Calculated results with some random noise added

formula, symmetry, system, functional, remark, result
rocksalt TiC, "Fm3̄m, #225", migration of the Ge_Ti–Va_Ti pair, approximate r²SCAN, "The search reached its limit of time before it had tried every likely hop, so a lower path is likelier than usual; The C atoms round a vacancy of Ti can bond to each other in many ways, of which a search meets only some", E_mig for 3D diffusion 4.19 eV
InGaAs2, P-4m2, "H migration by the interstitial mechanism, ordered zinc-blende, charge +1", approximate r²SCAN, -, Em along [0 1 0] 0.92 eV
ordered zincblende SiGe, "F4̄3m, #216", "Auᵢ migration, 1+ charge state", approximate HSE06, -, E_mig for 3D diffusion 0.27 eV
CdTe, -, "Liᵢ migration, 1+ charge state", approximate r²SCAN, -, E_mig for 3D diffusion 0.01 eV
MgO, -, "Geᵢ migration, neutral charge state", approximate HSE06, -, barrier to migration along the (1 1 1) plane 0.16 eV